compound, space group, method, remark, result
cubic Y2PdZn, Fm-3m, ML-DFT-r2SCAN, -, Drude plasma frequency 4.8 eV
"melt-quenched amorphous Nb2O5–PbO–HfO2 (47.1 mol% Nb2O5, 27.9 mol% PbO, 25 mol% HfO2)", -, ML-r2SCAN+rVV10, a learned potential made the glass, mass density (ρ) 5.8 g/cm³